Output of a DFT surrogate for materials that may not exist (not simulated directly)

According to ML-DFT (r2SCAN), scandium gold germanide (Sc3Au2Ge) (space group #65) has an imaginary part of the interband dielectric function at 0.75 eV of 31.7.

According to ML-DFT (r2SCAN), the Cr-Ni compound Cr4Ni5 (space group #139) has an imaginary part of the interband dielectric function at 0.75 eV of 63.

At the ML-DFT (r2SCAN) level, Pt3Hf4 (space group P63/m) shows an imaginary part of the interband dielectric function at 0.75 eV of 47.2.

According to ML-DFT (r2SCAN), the Os-Nb-W compound Os5Nb5W2 (space group #12) has an imaginary part of the interband dielectric function at 0.75 eV of 64.

According to ML-DFT (r2SCAN), the Al-Zn-Au compound Al7Zn2Au (space group #8) has an imaginary part of the interband dielectric function at 0.75 eV of 93.

According to ML-DFT (r2SCAN), NiPt2Ga3 (space group Cmmm) has an imaginary part of the interband dielectric function at 0.75 eV of 24.9.

According to ML-DFT (r2SCAN), V3Sb2Pd (space group P4/mmm) has an imaginary part of the interband dielectric function at 0.75 eV of 31.5.

According to ML-DFT (r2SCAN), the Mg-Pd-Cu compound Mg4Pd3Cu (space group #166) has an imaginary part of the interband dielectric function at 0.75 eV of 14.4.

According to ML-DFT (r2SCAN), HfSe (space group P-6m2) has an imaginary part of the interband dielectric function at 0.75 eV of 17.2.

According to ML-DFT (r2SCAN), Zr2TaPt (space group P4/mmm) has an imaginary part of the interband dielectric function at 0.75 eV of 57.

According to ML-r²SCAN+rVV10, Hf6Cu3Ni3S10O6 (space group Pmn21) has an imaginary part of the interband dielectric function at 0.75 eV of 2.76.

According to ML-DFT (r2SCAN), vanadium telluride (V2Te3) (space group #11) has an imaginary part of the interband dielectric function at 0.75 eV of 15.0.

According to ML-DFT (r2SCAN), the Sc-Au-Ga-Sn compound Sc3AuGa3Sn2 (space group #2) has an imaginary part of the interband dielectric function at 0.75 eV of 41.8.

At the ML-DFT (r2SCAN) level, hafnium silicide (Hf5Si3) (space group #193) shows an imaginary part of the interband dielectric function at 0.75 eV of 30.1.

According to ML-DFT (r2SCAN), SrCoRuP2 (space group I-4m2) has an imaginary part of the interband dielectric function at 0.75 eV of 15.1.

At the ML-DFT (r2SCAN) level, Ta2Nb3Fe2Mo2Ir2 (space group P-1) shows an imaginary part of the interband dielectric function at 0.75 eV of 72.

At the ML-DFT (r2SCAN) level, the La-Hf-Nb compound LaHf2Nb (space group #164) shows an imaginary part of the interband dielectric function at 0.75 eV of 61.

At the ML-DFT (r2SCAN) level, yttrium silver germanide (YAg2Ge2) (space group #139) shows an imaginary part of the interband dielectric function at 0.75 eV of 31.3.

At the ML-DFT (r2SCAN) level, Zr2Al6Ga3CoPd8 (space group #12) shows an imaginary part of the interband dielectric function at 0.75 eV of 51.

At the ML-r²SCAN+rVV10 level, manganese tungsten selenide (MnW7Se16) (space group #187) shows an imaginary part of the interband dielectric function at 0.75 eV of 3.09.

According to ML-DFT (r2SCAN), the Ba-Ag-Sn compound BaAgSn2 (space group #166) has an imaginary part of the interband dielectric function at 0.75 eV of 17.6.

At the ML-DFT (r2SCAN) level, yttrium manganese phosphide (YMnP) (space group #12) shows an imaginary part of the interband dielectric function at 0.75 eV of 24.9.

At the ML-DFT (r2SCAN) level, TiAu2Sc (space group I4cm) shows an imaginary part of the interband dielectric function at 0.75 eV of 35.6.

At the ML-DFT (r2SCAN) level, the Sr-Pd-Ni-Sn compound Sr2PdNi4Sn3 (space group #115) shows an imaginary part of the interband dielectric function at 0.75 eV of 37.9.

According to ML-DFT (r2SCAN), ZrTaZn2In2Co2 (space group R-3m) has an imaginary part of the interband dielectric function at 0.75 eV of 32.9.

At the ML-DFT (r2SCAN) level, Hf2Ni5Ge3Bi3S2 (space group #194) shows an imaginary part of the interband dielectric function at 0.75 eV of 34.8.

According to ML-DFT (r2SCAN), Zr2Si3GePd14 (space group C2) has an imaginary part of the interband dielectric function at 0.75 eV of 40.0.

According to ML-DFT (r2SCAN), Sr4YAl3Cr5Cu2 (space group #125) has an imaginary part of the interband dielectric function at 0.75 eV of 29.4.

At the ML-DFT (r2SCAN) level, nickel tin sulfide (Ni3Sn2S2) (space group #166) shows an imaginary part of the interband dielectric function at 0.75 eV of 33.6.

At the ML-DFT (r2SCAN) level, PdPt15Al4 (space group P4/mmm) shows an imaginary part of the interband dielectric function at 0.75 eV of 56.

At the ML-r²SCAN+rVV10 level, the Ba-Ag-Au-Bi compound Ba2AgAu3Bi4 (space group #115) shows an imaginary part of the interband dielectric function at 0.75 eV of 25.4.

According to ML-DFT (r2SCAN), the Ba-Mg-Au-Ga compound BaMg2Au2Ga2 (space group #166) has an imaginary part of the interband dielectric function at 0.75 eV of 38.3.